Surrogate-model predictions

Task: estimate the ML-estimated HSE06 result for a Cr substitutional complexed with an Au substitutional (Cr_{Si}–Au_{Si}) in diamond cubic elemental silicon (remark: shallow levels aren't counted).
Answer: transition level above valence band (0/-1) 0.75 eV

Task: estimate the estimated HSE06 result for La incorporated on the Ga sublattice complexed with Al incorporated on the Ga sublattice (La_{Ga}–Al_{Ga}) in monoclinic gallia (remark: shallow levels aren't counted).
Answer: transition level above valence band (+1/0) 0.6 eV

Q: What does surrogate HSE06 give for the N interstitial complexed with Sc incorporated on the Hf sublattice (Nᵢ–Sc_{Hf}) in m-hafnium dioxide (remark: shallow levels aren't counted)?
A: The transition level above valence band (+2/+1) is 1.41 eV.

Q: What does surrogate HSE06 give for Cl on O's site next to a vacancy of O in cubic Sc2O3 (space group Ia-3) (remark: shallow levels aren't counted)?
A: The transition level above valence band (+2/+1) is 4.03 eV.

Task: estimate the ML-estimated HSE06 result for N on O's site next to Na on Si's site in alpha-quartz SiO2 (space group P3221) (remark: shallow levels aren't counted).
Answer: transition level above valence band (-3/-4) 5.87 eV

Task: estimate the ML-estimated HSE06 result for In on Zr's site next to S on O's site in monoclinic ZrO2 (space group P21/c) (remark: shallow levels aren't counted).
Answer: transition level above valence band (+5/+3) 1.11 eV

Task: estimate the ML-HSE06 result for the Na interstitial complexed with Re incorporated on the W sublattice (Naᵢ–Re_{W}) in 2H-tungsten(IV) selenide (space group P6₃/mmc, #194) (remark: shallow levels aren't counted).
Answer: transition level above valence band (+1/0) 0.94 eV

Q: What does ML-estimated HSE06 give for Li incorporated on the Al sublattice complexed with B incorporated on the Al sublattice (Li_{Al}–B_{Al}) in α-aluminium oxide (remark: shallow levels aren't counted)?
A: The transition level above valence band (+1/0) is 0.84 eV.

Task: estimate the surrogate HSE06 result for the Mn interstitial complexed with the F interstitial (Mnᵢ–Fᵢ) in hexagonal germanium oxide (remark: shallow levels aren't counted).
Answer: transition level above valence band (+2/+1) 0.31 eV

Task: estimate the ML-predicted HSE06 result for W incorporated on the Hf sublattice complexed with C incorporated on the Hf sublattice (W_{Hf}–C_{Hf}) in hafnium zirconate (space group Pc, #7) (modeled as an ordered alloy) (remark: shallow levels aren't counted).
Answer: transition level above valence band (+1/0) 3.69 eV

Task: estimate the ML-estimated HSE06 result for Sb incorporated on the Si sublattice complexed with B incorporated on the Si sublattice (Sb_{Si}–B_{Si}) in β-trisilicon tetranitride (remark: shallow levels aren't counted).
Answer: transition level above valence band (0/-2) 4.02 eV

Q: What does ML-predicted HSE06 give for Zn incorporated on the Al sublattice complexed with Ba incorporated on the Al sublattice (Zn_{Al}–Ba_{Al}) in 2H-aluminium nitride (remark: shallow levels aren't counted)?
A: The transition level above valence band (+2/+1) is 0.03 eV.

Q: What does estimated HSE06 give for P incorporated on the S sublattice complexed with F incorporated on the S sublattice (P_{S}–F_{S}) in zinc-blende ZnS (remark: shallow levels aren't counted)?
A: The transition level above valence band (+2/+1) is 0.24 eV.

Task: estimate the ML-estimated HSE06 result for W incorporated on the La sublattice complexed with As incorporated on the Al sublattice (W_{La}–As_{Al}) in rhombohedral perovskite lanthanum aluminum oxide (remark: shallow levels aren't counted).
Answer: transition level above valence band (+5/+4) 2.19 eV

Task: estimate the ML-HSE06 result for Al on Y's site next to Sn on Y's site in cubic Y2O3 (space group Ia-3) (remark: shallow levels aren't counted).
Answer: transition level above valence band (-2/-3) 5.36 eV

Q: What does surrogate HSE06 give for Re on Cd's site next to interstitial Cl in zinc-blende CdTe (space group F-43m) (remark: shallow levels aren't counted)?
A: The transition level above valence band (+2/0) is 0.26 eV.

Q: What does ML-HSE06 give for S incorporated on the O sublattice complexed with Fe incorporated on the La sublattice (S_{O}–Fe_{La}) in hexagonal lanthanum(III) oxide (space group P3̄m1, #164) (remark: shallow levels aren't counted)?
A: The transition level above valence band (+4/+2) is 1.61 eV.

Task: estimate the estimated HSE06 result for S incorporated on the O sublattice complexed with As incorporated on the O sublattice (S_{O}–As_{O}) in rock-salt magnesia (remark: shallow levels aren't counted).
Answer: transition level above valence band (+2/+1) 1.44 eV

Task: estimate the ML-HSE06 result for the Ni interstitial complexed with Al incorporated on the Si sublattice (Niᵢ–Al_{Si}) in 4H-carborundum (remark: shallow levels aren't counted).
Answer: transition level above valence band (+1/0) 0.65 eV

Task: estimate the ML-estimated HSE06 result for W incorporated on the Mo sublattice complexed with Re incorporated on the Mo sublattice (W_{Mo}–Re_{Mo}) in 2H-molybdenum(IV) sulfide (remark: shallow levels aren't counted).
Answer: transition level above valence band (+1/0) 0.98 eV

Q: What does estimated HSE06 give for P on the In site complexed with F incorporated on the P sublattice (P_{In}–F_{P}) in zinc-blende indium(III) phosphide (space group F4̄3m, #216) (remark: shallow levels aren't counted)?
A: The transition level above valence band (+2/+1) is 0.97 eV.

Task: estimate the ML-predicted HSE06 result for the Cl interstitial complexed with the Be interstitial (Clᵢ–Beᵢ) in cubic diamond (carbon) (remark: shallow levels aren't counted).
Answer: transition level above valence band (0/-1) 4.96 eV

Q: What does estimated HSE06 give for the K interstitial complexed with Ga incorporated on the F sublattice (Kᵢ–Ga_{F}) in cubic calcium difluoride (remark: shallow levels aren't counted)?
A: The transition level above valence band (+5/+3) is 3.03 eV.

Task: estimate the ML-estimated HSE06 result for the F interstitial complexed with In incorporated on the Ga sublattice (Fᵢ–In_{Ga}) in cubic gallium(III) arsenide (remark: shallow levels aren't counted).
Answer: transition level above valence band (+1/-1) 0.17 eV